{"compound": "monoclinic K3Cu3Ta2S8", "space_group": "C2", "method": "ML-r2SCAN+rVV10 and r2SCAN", "maximum e31,f [C/m2]": 0.130}
{"compound": "tetragonal SrCu2F8", "space_group": "I422", "method": "ML-DFT-r2SCAN", "maximum e31,f [C/m2]": 0.0269}
{"compound": "Ga4AsP3", "space_group": "Amm2", "method": "ML-r2SCAN+rVV10 and r2SCAN", "maximum e31,f [C/m2]": 0.141}
{"compound": "tetragonal Ga4Ni4Te3MoO24", "space_group": "P42nm", "method": "ML-PBEsol+U", "maximum e31,f [C/m2]": 0.343}
{"compound": "rhombohedral AlS", "space_group": "R3m", "method": "ML-r2SCAN+rVV10 and r2SCAN", "maximum e31,f [C/m2]": 0.118}
{"compound": "monoclinic CsCrAs2S7", "space_group": "C2", "method": "ML-r2SCAN and HSE06", "maximum e31,f [C/m2]": 0.210}
{"compound": "SrCaZnAsP", "space_group": "Cmc21", "method": "ML-DFT-r2SCAN", "maximum e31,f [C/m2]": 1.35}
{"compound": "CaDyGd3O7", "space_group": "Pc", "method": "ML-DFT-r2SCAN", "maximum e31,f [C/m2]": 0.46}
{"compound": "Li2EuHfF8", "space_group": "I-4", "method": "ML-DFT-r2SCAN", "maximum e31,f [C/m2]": 0.230}
{"compound": "Mn5Sc2S8", "space_group": "I-4m2", "method": "ML-DFT-r2SCAN", "maximum e31,f [C/m2]": 0.182}
{"compound": "orthorhombic Sr3Zn30Ga4S39", "space_group": "Pmn21", "method": "ML-DFT-r2SCAN", "maximum e31,f [C/m2]": 0.188}
{"compound": "SrFe2S3", "space_group": "Pm", "method": "ML-r2SCAN and PBEsol+U", "maximum e31,f [C/m2]": 0.290}